Estimates for ideal, clean interfaces

Fm-3m HoS(100) on P4/nmm BiOBr(001) by estimated r2SCAN+rVV10 (remark: this method failed a lab check: work of separation) → interface separation energy 0.94 J/m^2
cubic aluminum arsenide (110)/tetragonal PZT 50/50 (110) [perovskite (100)] interface by estimated r2SCAN+rVV10 → interface separation energy 1.23 J/m^2
monoclinic ScAl3N4(010) [wurtzite (11-20)]/rhombohedral SnSb2Te4(0001) interface by estimated r2SCAN+rVV10 → interface separation energy 0.48 J/m^2
cubic germanium(100)/orthorhombic Bi2TeO5(100) interface by estimated r2SCAN+rVV10 → interface separation energy 0.8 J/m^2
cubic trimolybdenum silicide (100)/cubic scandium trialuminide (111) interface by estimated r2SCAN+rVV10 → interface separation energy 3.46 J/m^2
orthorhombic SrSn(111)/tungsten(111) (Im-3m) interface by estimated r2SCAN+rVV10 → interface separation energy 2.21 J/m^2
cerium(111) coating on Ta-terminated ditantalum nitride (0001) by estimated r2SCAN+rVV10 (remark: this method has passed no lab check, and failed one on pairs that react) → work of interfacial separation per unit area 3.48 J/m^2
silicon carbide (110) (F-43m)/tetragonal Cu2CdSiTe4(110) interface by estimated r2SCAN+rVV10 → interface separation energy 1.1 J/m^2
P4/mmm TiAl(001) on Fm-3m TbAs(100) by estimated r2SCAN+rVV10 → interface separation energy 3.03 J/m^2
orthorhombic BaAg2(011)/tetragonal praseodymium oxytelluride (103) interface by estimated r2SCAN+rVV10 (remark: this method failed a lab check: work of separation) → interface separation energy 0.75 J/m^2
rhombohedral PtCoO2(11-20)/cubic zirconium nitride (100) interface by estimated r2SCAN+rVV10 → interface separation energy 2.87 J/m^2
cubic VIr3(100)/hexagonal molybdenum phosphide (0001) interface by estimated r2SCAN+rVV10 → interface separation energy 6.56 J/m^2
orthorhombic divanadium carbide (110)/orthorhombic zirconia(100) interface by estimated r2SCAN+rVV10 (remark: this method failed a lab check: work of separation) → interface separation energy 2.81 J/m^2
hexagonal Hf5Al3N(0001)/rhombohedral NaInSe2(01-12) interface by estimated r2SCAN+rVV10 (remark: this method failed a lab check: work of separation) → interface separation energy 2.2 J/m^2
Ti(0001) on HfC(110) (rock salt structure) by estimated r2SCAN+rVV10 (remark: this method has passed no lab check, and failed one on pairs that react) → work of interfacial separation per unit area 5.21 J/m^2
tetragonal AgLaOS(102)/orthorhombic PdP2O6(010) interface by estimated r2SCAN+rVV10 → interface separation energy 0.91 J/m^2
hexagonal tantalum diboride (10-11)/orthorhombic calcium chloride (110) interface by estimated r2SCAN+rVV10 (remark: this method failed a lab check: work of separation) → interface separation energy 0.43 J/m^2
rhombohedral Pt2Te3(0001)/orthorhombic calcium hydride (001) interface by estimated r2SCAN+rVV10 (remark: this method failed a lab check: work of separation) → interface separation energy 0.35 J/m^2
cubic zinc sulfide (110)/tetragonal barium tungstate (001) interface by estimated r2SCAN+rVV10 → interface separation energy 0.46 J/m^2
I41md NbAs(001) on P42/mnm TaO2(100) by estimated r2SCAN+rVV10 → interface separation energy 2.71 J/m^2
orthorhombic Pd3Te2(021)/hexagonal AuSn(0001) interface by estimated r2SCAN+rVV10 → interface separation energy 1.83 J/m^2
monoclinic magnesium metagermanate (11-1)/trigonal tin diselenide (0001) interface by estimated r2SCAN+rVV10 → interface separation energy 0.36 J/m^2
orthorhombic dinickel germanide (101)/hexagonal lead iodide (0001) interface by estimated r2SCAN+rVV10 (remark: this method failed a lab check: work of separation) → interface separation energy 0.45 J/m^2
cubic calcium sulfide (100)/cubic lithium orthoniobate (110) interface by estimated r2SCAN+rVV10 → interface separation energy 0.82 J/m^2